Surrogate-model predictions

ML-estimated r²SCAN+rVV10 gives Ga(010)/YPO4(100) (zircon structure) (remark: this method failed a lab check: a work of adhesion's change between two substrates) a work of separation of 0.42 J/m². ML-estimated r²SCAN+rVV10 gives F-43m LiAlSi(110) on Im-3 IrAs3(110) a work of separation of 2.08 J/m². ML-estimated r²SCAN+rVV10 predicts that Fd-3m ZrMo2(111) on P63/mmc Ta4AlC3(0001) has a work of separation of 5.98 J/m². ML-estimated r²SCAN+rVV10 predicts that a cubic Laves phase MgCu2(100)/bcc Cr(110) stack has a work of separation of 3.23 J/m². ML-estimated r²SCAN+rVV10 gives a cubic LaZn(100)/A15 W(100) stack a work of separation of 4.07 J/m². ML-estimated r²SCAN+rVV10 predicts that a CrSi2-type TaGe2(0001)/cubic GeTe(111) stack (remark: this method failed a lab check: work of separation) has a work of separation of 1.41 J/m². ML-estimated r²SCAN+rVV10 gives a hexagonal Nb2GaC(0001)/cubic V3Sn(111) stack a work of separation of 4.73 J/m². ML-estimated r²SCAN+rVV10 predicts that an orthorhombic ZrSi(001)/cubic SrMg(111) stack has a work of separation of 1.94 J/m². ML-estimated r²SCAN+rVV10 predicts that Cu(001) on InTaO4(−111) (wolframite structure) (remark: this method failed a lab check: a work of adhesion's change between two substrates) has a work of separation of 1.24 J/m². ML-estimated r²SCAN+rVV10 gives Pm-3n Nb3Ge(100) on P-31m Ta2N(10-10) a work of separation of 5.25 J/m². ML-estimated r²SCAN+rVV10 predicts that a cubic Ir(111)/orthorhombic Pd7Se4(010) stack has a work of separation of 2.82 J/m². ML-estimated r²SCAN+rVV10 predicts that a face-centered cubic Pt(111)/Fe2P-type Pd2Si(0001) stack has a work of separation of 3.7 J/m².